Surrogate-model predictions

film of NbAs(001) on BaS3(100)
functional: estimated r2SCAN+rVV10
remark: this method failed a lab check: work of separation
work of separation: 3.1 J/m²

film of YRh2(111) on HfGe2(010)
functional: estimated r2SCAN+rVV10
work of separation: 3.4 J/m²

film of PdGa(111) on TiS2(0001)
functional: estimated r2SCAN+rVV10
remark: this method failed a lab check: work of separation
work of separation: 1.2 J/m²

film of TaGe2(10-11) on Pt2Si(101)
functional: estimated r2SCAN+rVV10
work of separation: 2.5 J/m²

Cmcm MgTi2O5(110) on P-31m CaSb2O6(10-12)
functional: estimated r2SCAN+rVV10
work of separation: 1.4 J/m²

film of Pt2Si(101) on hexagonal MoS2(0001)
functional: estimated r2SCAN+rVV10
remark: this method failed a lab check: work of separation
work of separation: 0.7 J/m²

film of TiO2(110) [P42/mnm] on Li2Se(110)
functional: estimated r2SCAN+rVV10
work of separation: 0.6 J/m²

film of Na(110) on YGa2(0001)
functional: estimated r2SCAN+rVV10
work of separation: 1.4 J/m²

film of ScPt(110) on RbHoO2(0001)
functional: estimated r2SCAN+rVV10
remark: this method failed a lab check: work of separation
work of separation: 0.3 J/m²

film of AuZn(110) on hexagonal NbN(10-11)
functional: estimated r2SCAN+rVV10
work of separation: 3 J/m²

film of MnAl(001) on Te2SO7(010)
functional: estimated r2SCAN+rVV10
remark: this method failed a lab check: work of separation
work of separation: 1.3 J/m²

film of BaCu2Se2(100) on KNdS2(0001)
functional: estimated r2SCAN+rVV10
work of separation: 0.9 J/m²

film of Ti2AlN(0001) on VNi3(001)
functional: estimated r2SCAN+rVV10
work of separation: 5.8 J/m²

film of TiC(100) on K2SO4(001)
functional: estimated r2SCAN+rVV10
remark: this method failed a lab check: work of separation
work of separation: 0.3 J/m²

film of Ag2F(10-10) on FeF2(101)
functional: estimated r2SCAN+rVV10
remark: this method failed a lab check: work of separation
work of separation: 0.9 J/m²

film of YAg(100) on BaS3(001)
functional: estimated r2SCAN+rVV10
remark: this method failed a lab check: work of separation
work of separation: 4 J/m²

film of Er(0001) on Pt2Si(101)
functional: estimated r2SCAN+rVV10
work of separation: 4 J/m²

film of Rh(100) on CrB(111)
functional: estimated r2SCAN+rVV10
work of separation: 5.1 J/m²

film of VTc(111) on cubic TaN(100)
functional: estimated r2SCAN+rVV10
work of separation: 3.7 J/m²

film of Au(111) on MgF2(101)
functional: estimated r2SCAN+rVV10
remark: this method failed a lab check: a work of adhesion's change between two substrates
work of separation: 0.5 J/m²

film of ZrRh3(111) on SrTl(100)
functional: estimated r2SCAN+rVV10
work of separation: 2.5 J/m²

Cmc21 Zn2PN3(100) on P3121 AlPO4(10-10)
functional: estimated r2SCAN+rVV10
work of separation: 0.6 J/m²

film of Cu3Au(111) on Rh(100)
functional: estimated r2SCAN+rVV10
work of separation: 3.8 J/m²

film of Pt(111) on SrVO3(110)
functional: estimated r2SCAN+rVV10
remark: this method has passed no lab check, and failed one on pairs that react
work of separation: 1.3 J/m²

film of NiGe(001) on HoMg(100)
functional: estimated r2SCAN+rVV10
work of separation: 3 J/m²

film of TaB(010) on ZrB12(111)
functional: estimated r2SCAN+rVV10
work of separation: 6.1 J/m²

P63/mmc LaSeF(0001) on Pnma BaCu2Se2(101)
functional: estimated r2SCAN+rVV10
work of separation: 1.1 J/m²

film of α-W(110) on Sc2S3(001)
functional: estimated r2SCAN+rVV10
remark: this method failed a lab check: work of separation
work of separation: 1.9 J/m²

film of TmMg(110) on CaGeN2(110)
functional: estimated r2SCAN+rVV10
remark: this method failed a lab check: work of separation
work of separation: 2.4 J/m²

film of TaGe2(0001) on trigonal GeO2(10-10)
functional: estimated r2SCAN+rVV10
remark: this method failed a lab check: work of separation
work of separation: 2.7 J/m²

film of RuB2(110) on HfH2(112)
functional: estimated r2SCAN+rVV10
work of separation: 3.1 J/m²

Pm-3m CuAu3(111) on P-6m2 NbN(10-10)
functional: estimated r2SCAN+rVV10
work of separation: 1.4 J/m²